{"compound": "Sc2ZrGa6", "space_group": "P6/mmm", "method": "ML-r²SCAN", "imaginary part of the dielectric constant at a wavelength of 633 nm": 21.4}
{"compound": "YMgRh4Zn2", "space_group": "R-3m", "method": "ML-r²SCAN", "imaginary part of the dielectric constant at a wavelength of 633 nm": 17.3}
{"compound": "NiAg₃Pd₃S₄O₄", "space_group": "C2/m, No. 12", "method": "ML-r2SCAN+U", "imaginary part of the dielectric constant at a wavelength of 633 nm": 9.0}
{"compound": "V6OMo5", "space_group": "Immm", "method": "ML-r²SCAN", "imaginary part of the dielectric constant at a wavelength of 633 nm": 28.7}
{"compound": "Sc₆GaSe₃S₂", "space_group": "C2/m, No. 12", "method": "ML-r²SCAN", "imaginary part of the dielectric constant at a wavelength of 633 nm": 10.2}
{"compound": "AgCdAl₆", "space_group": "Amm2, No. 38", "method": "ML-r²SCAN", "imaginary part of the dielectric constant at a wavelength of 633 nm": 29.3}
{"compound": "VSi", "space_group": "Cmmm", "method": "ML-r²SCAN", "imaginary part of the dielectric constant at a wavelength of 633 nm": 20.3}
{"compound": "Ni₃Al₃Ge₄", "space_group": "Im3̄m, No. 229", "method": "ML-r²SCAN", "imaginary part of the dielectric constant at a wavelength of 633 nm": 31.9}